A fitted model's guesses for possibly hypothetical materials (not calculations).

Task: estimate the ML-r2SCAN+rVV10 with HSE06 band edges result for Fm-3m PbS(110) on R-3 MgTiO3(10-14).
Answer: hole barrier from PbS into MgTiO3 3.43 eV

Q: What does ML-r2SCAN+rVV10 with HSE06 band edges give for P63/mmc GaS(0001) on R-3c CaCO3(10-14)?
A: The hole barrier from GaS into CaCO3 is 1.27 eV.